Surrogate-model predictions

ML-predicted HSE06 gives one Cl atom in an interstitial position immediately neighbouring I occupying one O site in hafnon (HfSiO4) (remark: shallow levels aren't counted) a ε(+2/+1) measured down from the conduction band edge of 4.33 eV.

estimated HSE06 gives the nearest-neighbour configuration of As occupying one Ga site and the Cd-on-Ga substitution in zinc-blende GaP (remark: shallow levels aren't counted) a charge transition level (+1/0) below the conduction band minimum of 1.1 eV.